ML estimates:

ML-HSE06 + SOC predicts that the junction between InAsP (P content 25%) and InAsP (P content 62.5%) grown on InP(001) (remark: this method failed a lab check) has a barrier height for electrons going from InAs₀.₇₅P₀.₂₅ to InAs₀.₃₇₅P₀.₆₂₅ of 0.17 eV.
ML-r²SCAN with HSE06's shift predicts that amorphous Si₀.₈₇W₀.₁₃OxNy (N/(N+O) = 0.33) (remark: a learned potential made the glass; this method failed a lab check) has an estimated Tauc gap of 3.91 eV.